Estimates for ideal, clean interfaces

1. F$\bar{4}$3m InSb(110) on F$\bar{4}$3m ScPtSb(100): surrogate r2SCAN+rVV10 interfacial work of separation 1.14 J m⁻²
2. R$\bar{3}$m Bi(01$\bar{1}$2) on Pnma GeSe(100): surrogate r2SCAN+rVV10 (remark: this method failed a lab check: work of separation) interfacial work of separation 0.38 J m⁻²
3. F$\bar{4}$3m TaRuSb(110) on Pna2$_{1}$ BiInO$_{3}$(010): surrogate r2SCAN+rVV10 interfacial work of separation 2.61 J m⁻²
4. Sr-terminated SrMoO$_{3}$(001) (cubic perovskite structure) covered by Sr(111): surrogate r2SCAN+rVV10 (remark: this method has passed no lab check, and failed one on pairs that react) interfacial work of separation 0.92 J m⁻²
5. Cmcm TaB(001) on P4/mmm TaRu(110): surrogate r2SCAN+rVV10 interfacial work of separation 5.75 J m⁻²
6. TiN(001) (rock salt structure) covered by Ru(0001): surrogate r2SCAN+rVV10 (remark: this method has passed no lab check, and failed one on pairs that react) interfacial work of separation 2.77 J m⁻²
7. F$\bar{4}$3m AlSb(110) on Pm$\bar{3}$m CsBr(100): surrogate r2SCAN+rVV10 interfacial work of separation 0.55 J m⁻²
8. Im$\bar{3}$m Mo(100) on Cmcm SrSn(010): surrogate r2SCAN+rVV10 interfacial work of separation 1.75 J m⁻²